ML-r2SCAN+rVV10 predicts that Li3Ru2LuSe6 (space group C2/m) has an effective mass of a hole (m*_h) of 1.65 m_0. ML-r²SCAN gives the (112̄0) facet of Cu₂SiO₃ (space group P6₃/m) an E_surf of 0.49 J/m2. ML-r²SCAN predicts that titanium aluminum hafnium oxynitride glass (Ti₀.₄₂Al₀.₃₈Hf₀.₂O₁.₃₁₆N₀.₃₂₉) (remark: a learned potential made the glass) has a dielectric constant κ (static) of 19.8. ML-r²SCAN predicts that Zr₅Mg₂Sb (space group I4/mcm) has a ΔE_f of -0.21 eV/atom.